These calculated values have been blurred a little, so none is exact.

Approximate HSE06+SOC electron barrier from the first layer into the second for the junction between CdS and MgS, coherently strained to (001)-oriented GaAs: 1.3 eV.
The unrelaxed work of separation obtained with approximate DFT-r2SCAN for the a-SiO2–AlTa interface (remark: a learned potential made the glass) is about 0.91 J/m².
Within approximate DFT-r2SCAN, the metastable transition level above valence band (+1/0) for Li_Zn–V_O in wurtzite ZnO comes to 1.32 eV.
In the approximate r2SCAN+rVV10 with HSE06 band edges description of the SnO2(100)/Cs2P3(001) heterointerface, the valence offset (film less substrate) is -3.02 eV.
For a system consisting of CaMg2Sb2(0001) deposited on Cu2SiSe3(010), the approximate r2SCAN+rVV10 work of separation is about 0.85 J/m².
This section concerns Si_Hf–V_Hf in monoclinic HfO2 (P21/c) (remark: Si_Hf–v_Hf can rearrange into a lower defect), whose metastable transition level below conduction band (-1/-2) in approximate DFT-HSE06 is 4.02 eV.
Density functional theory with approximate r2SCAN+rVV10 with HSE06 band edges puts the conduction offset (film less substrate) for the HfSiO4(101)/YF3(010) heterointerface at 0.29 eV.
The entry for Te_Sb–Te_Sb in zinc-blende GaSb records the approximate DFT-HSE06 binding energy (positive if they attract) (between neutral defects) as about -0.29 eV.
Using approximate r2SCAN+rVV10 with HSE06 band edges, we find that the electron barrier for the Ag(111)/KTaO3(110) interface is -0.4 eV.
Here the segregation energy from the bulk for sample 2 of the contact of amorphous Co0.50Si0.50 on silicon with Si replaced by Se at plane 4, site 1 (4 Si neighbours) is given by approximate r2SCAN (VASP, relaxed) as -0.8 eV.
The approximate DFT-HSE06 value of the transition level below conduction band (-1/-2) for Mg_Al–Zr_Al in α-Al2O3 (R-3c) is about 0.75 eV.
The approximate DFT-r2SCAN functional places the migration barrier (within the (0 0 1) plane) for interstitial Co (Co_i) diffusion in wurtzite BeO (P63mc, q = 0, unpaired electrons: 1) at about 0.71 eV.
Method: approximate PBE0; property: transition level above valence band (+5/+1); structure: F on O's site next to N on O's site in rutile SnO2 (P42/mnm) (remark: F_O–N_O(+5) may not be converged; the host may rearrange around F_O–N_O(+5)); value: 0.7 eV.
With exchange and correlation described by approximate r2SCAN+rVV10, the unrelaxed work of separation for a CuZn(110) contact to WSi2N4 monolayer is 0.64 J/m².
Property: work of separation; system: Te(10-10) deposited on NaMgF3(001); approximate r2SCAN+rVV10 value: 0.06 J/m².
